Values estimated by a neural network for real and hypothetical materials (not simulated directly)

| Crystal | Space group | System | Method | Remark | E_form (mid-gap Fermi level, growth conditions favoring the defect) [eV] |
|---|---|---|---|---|---|
| Pb₇TiO₁₆ | No. 71 | Cu_Pb | an ML model of the study of a defect (r2SCAN, against HSE06's band edges) | further charges may be stable | 2.05 |